orthorhombic LiTh2N3 (space group Immm, No. 71), Li_N + N_Li antisite pair, charge: 0 by ML-DFT-r2SCAN -> formation energy of a close antisite pair 3.1 eV
monoclinic Cu5Pb2S7 (space group C2, No. 5), Cu_Pb + Pb_Cu antisite pair, charge: 0 by ML-DFT-r2SCAN -> formation energy of a close antisite pair 0.8 eV
tetragonal Tb₁₅Ga₂Si₂B₃Au₃ (space group P4/mmm, tetragonal), paired Tb-on-Au and Au-on-Tb antisites, charge: 0 by ML-DFT-r2SCAN -> formation energy of a close antisite pair 2.4 eV
orthorhombic Sr3SiP4 (space group Fdd2, No. 43), Si_P + P_Si antisite pair, charge: 0 by ML-r2SCAN+rVV10 -> formation energy of a close antisite pair 1.8 eV